Crystal & Space group & Case & Functional & Remark & Result \\
\hline
BeP4 & P41212 & C on P's site & ML-r2SCAN with HSE06 band edges & further charges may be stable & transition level above valence band (0/-1) 0.41 eV \\
amorphous As oxynitride with 20% N & - & - & an ML model of a learned potential & - & density 3.91 g/cm³ \\
trigonal NaLi2In3Se3S3 & P31m & - & ML-DFT-r2SCAN & - & predicted band gap 1.71 eV \\
C21H17SbF & P21 & - & ML-r2SCAN+rVV10 & - & hole mass 6.5 m_e \\
hexagonal TaB2(0001) on top of monoclinic LaTaO4(001) & - & - & ML-r2SCAN+rVV10 & this method failed a lab check & work of separation 1.85 J/m² \\
largely disordered LaRu/a-Al2O3 interface, with 4.5 O/nm² at the interface & - & - & ML-DFT-r2SCAN & a learned potential made the glass & unrelaxed work of separation 2.91 J/m² \\
amorphous Ta62La19Si19 oxide & - & - & ML-r2SCAN+rVV10 & a learned potential made the glass & formation energy -3.16 eV/atom \\
Zn5In15Ga10Ru12Rh18 & Pmmm & (010) surface & ML-DFT-r2SCAN & - & work function 4.52 eV \\
rhombohedral FrLuSe2 & R-3m & - & ML-r2SCAN+rVV10 & - & predicted band gap 2.08 eV \\
PdCoO2 on GaN(10-10) & - & - & ML-DFT-r2SCAN & - & interface energy -0.45 J/m² \\
monoclinic Ac4Zr2ScNiO12 & P2_1/c & - & ML-r2SCAN+U & without LO-TO splitting & highest zone-center phonon frequency 701 cm-1 \\
hexagonal Ti5Si3(10-10)/orthorhombic ZrGeTe4(010) interface & - & - & ML-r2SCAN+rVV10 with HSE06 band edges & this method failed a lab check & electron barrier 0.26 eV \\